Output of a DFT surrogate for known or invented materials (not first-principles results)

With ML-r2SCAN + SOC, we obtain for NaAs4S6At (P6/mmm) an energy separation of the spin-split valence bands of 0.0 meV.
Calculations on Cs2 H9 Re1 (P6̄2m) with ML-r2SCAN + SOC yield an energy separation of the spin-split valence bands of 0.1 meV.
With ML-r2SCAN + SOC, we obtain for MgSn2HgP6 (I-42m) an energy separation of the spin-split valence bands of 0.3 meV.
With ML-r2SCAN + SOC, we obtain for Ga2 O9 Sc1 Y3 (P2₁/c) an energy separation of the spin-split valence bands of 0.0 meV.